Rough figures, taken from calculations and perturbed at random.

According to approximate HSE06 + SOC, the electron barrier from the first layer into the second for the junction between Ge and Si$_{0.5}$Ge$_{0.375}$Sn$_{0.125}$ on a (001) Ge substrate equals -0.26 eV.
For a system consisting of the junction between CaSnO$_3$ and KTaO$_3$ on a (001) CaSnO$_3$ substrate (remark: this method failed a lab check: barrier for electrons), the approximate dielectric-dependent hybrid + SOC electron barrier from the first layer into the second is -0.74 eV.
For the junction between Al$_{0.125}$In$_{0.875}$As and AlSb$_{0.625}$As$_{0.375}$ on a (001) AlAs$_{0.375}$Sb$_{0.625}$ substrate, the electron barrier from the first layer into the second at the approximate HSE06 + SOC level of theory is about 1.0 eV.
For reference, the approximate HSE06 + SOC electron barrier from the first layer into the second for the junction between Ga$_{0.75}$In$_{0.25}$As and GaSb$_{0.5}$As$_{0.5}$ on a (001) GaAs$_{0.5}$Sb$_{0.5}$ substrate is 0.7 eV.
In this work, the electron barrier from the first layer into the second for the junction between MgTe$_{0.5625}$S$_{0.4375}$ and Al$_{0.9375}$In$_{0.0625}$Sb on a (110) GaSb substrate (remark: this method failed a lab check: barrier for electrons) at the approximate HSE06 + SOC level is 0.04 eV.
The approximate HSE06 + SOC value of the electron barrier from the first layer into the second for the junction between InP$_{0.25}$As$_{0.75}$ and InAs on a (001) GaSb substrate is -0.04 eV.
With the approximate HSE06 + SOC functional, the electron barrier from the first layer into the second for the junction between AlAs$_{0.0625}$P$_{0.1875}$Sb$_{0.75}$ and ZnTe on a (110) GaSb substrate (remark: this method failed a lab check: barrier for electrons) works out to 0.35 eV.
For β-Al0.75Ga1.25O3/β-Ga2O3 on β-Al0.75Ga1.25O3(010), the electron barrier from the first layer into the second expected from approximate dielectric-dependent hybrid + SOC is -0.91 eV.
The entry for the junction between Cd$_{0.6875}$Mg$_{0.3125}$S$_{0.75}$Se$_{0.25}$ and MgSe on a (001) InP substrate records the approximate HSE06 + SOC electron barrier from the first layer into the second as about 0.8 eV.
Checked the approximate HSE06 + SOC electron barrier from the first layer into the second for In0.875Al0.125P/In0.625Ga0.375As on InP(001) and got about -0.32 eV.
The short answer is that the approximate HSE06 + SOC electron barrier from the first layer into the second for the junction between In$_{0.125}$Ga$_{0.875}$As$_{0.0625}$Sb$_{0.9375}$ and GaSb on a (110) GaSb substrate is 0.3 eV.
This section concerns AlP0.9375Sb0.0625/GaP on Al0.875Ga0.125P(110), whose electron barrier from the first layer into the second in approximate HSE06 + SOC is 0.54 eV.
Within the approximate HSE06 + SOC approximation, the electron barrier from the first layer into the second for the junction between Ge$_{0.5}$Si$_{0.5}$ and Ge$_{0.90625}$Si$_{0.09375}$ on a (001) Si$_{0.90625}$Ge$_{0.09375}$ substrate takes the value 0.26 eV.
Evaluating the electron barrier from the first layer into the second for the junction between In$_{0.75}$Ga$_{0.25}$As$_{0.25}$P$_{0.75}$ and Al$_{0.625}$Ga$_{0.375}$As$_{0.625}$P$_{0.375}$ on a (110) GaAs$_{0.75}$Sb$_{0.25}$ substrate with approximate HSE06 + SOC gives about 0.6 eV.
This section concerns the junction between In$_{0.1875}$Ga$_{0.8125}$P$_{0.25}$Sb$_{0.75}$ and InP$_{0.125}$As$_{0.875}$ on a (001) GaSb substrate, whose electron barrier from the first layer into the second in approximate HSE06 + SOC is about -0.62 eV.
We consider the junction between AlSb and In$_{0.625}$Al$_{0.375}$As$_{0.4375}$Sb$_{0.5625}$ on a (001) GaSb substrate, for which the approximate HSE06 + SOC electron barrier from the first layer into the second is -0.43 eV.
